Machine-learning estimates, not calculations

- diamond cubic Si (Fd-3m), interstitial Ni next to interstitial vanadium (V, which isn't a vacancy): ML-HSE06 hybrid DFT Eb (energy cost of separating the pair) for Ni_i (q = 0) + vanadium_i (q = +2) ⇌ (Ni_i-vanadium_i) (q = +2) 0.19 eV
- β-Ga2O3, H_i-Li_i complex: ML-estimated HSE06 hybrid DFT Eb (energy cost of separating the pair) for H_i (q = +1) + Li_i (q = +1) ⇌ (H_i-Li_i) (q = +2) -0.23 eV
- 4H-SiC, Ga_Si-N_Si complex: ML-estimated HSE06 hybrid DFT Eb (energy cost of separating the pair) for Ga_Si (q = -1) + N_Si (q = 0) ⇌ (Ga_Si-N_Si) (q = -1) 0.22 eV
- ferroelectric orthorhombic HfO2, B_Hf-Cr_i complex: ML-predicted HSE06 hybrid DFT Eb (energy cost of separating the pair) for B_Hf (q = -2) + Cr_i (q = -1) ⇌ (B_Hf-Cr_i) (q = -3) 1.54 eV
- alpha-Al2O3 (R-3c), Be_Al-Li_Al complex: ML-predicted HSE06 hybrid DFT Eb (energy cost of separating the pair) for Be_Al (q = +1) + Li_Al (q = 0) ⇌ (Be_Al-Li_Al) (q = +1) 0.98 eV
- wurtzite GaN (P63mc), Si on Ga's site next to interstitial Cl: estimated HSE06 hybrid DFT Eb (energy cost of separating the pair) for n-type limit, EF = Ec 0.64 eV
- ZB GaAs, Ag_Ga-Zr_Ga complex: surrogate HSE06 hybrid DFT Eb (energy cost of separating the pair) for Ag_Ga (q = -2) + Zr_Ga (q = +1) ⇌ (Ag_Ga-Zr_Ga) (q = -1) 0.62 eV